Machine-learning estimates for materials that may not exist (not simulated directly)

## Hf-ended SrHfO3 (101)/Ga (010) interface
ML-r²SCAN+rVV10 with HSE06 band edges results
Schottky barrier Φn: 2.4 eV

## AgMg(110) on NaF(001) (rock salt structure)
ML-r²SCAN+rVV10 with HSE06 band edges results
Schottky barrier Φn: 2.5 eV

## NaCl (001)/Sc (0001) interface
ML-r²SCAN+rVV10 with HSE06 band edges results
Schottky barrier Φn: 1.2 eV

## zinc blende-type BN (110)/Pd (001) interface
ML-r²SCAN+rVV10 with HSE06 band edges results
Schottky barrier Φn: 3.2 eV

## SrO-ended SrTiO3 (001)/Zn (0001) interface
ML-r²SCAN+rVV10 with HSE06 band edges results
Schottky barrier Φn: 0.8 eV

## PbWO4 (101)/CuPd (110) interface
ML-r²SCAN+rVV10 with HSE06 band edges results
Schottky barrier Φn: 2.2 eV

## ZnWO4 (010)/TiAl (101) interface
ML-r²SCAN+rVV10 with HSE06 band edges results
Schottky barrier Φn: 0.4 eV

## SrO-ended SrTiO3 (001)/Hf (0001) interface
ML-r²SCAN+rVV10 with HSE06 band edges results
Schottky barrier Φn: 0.0 eV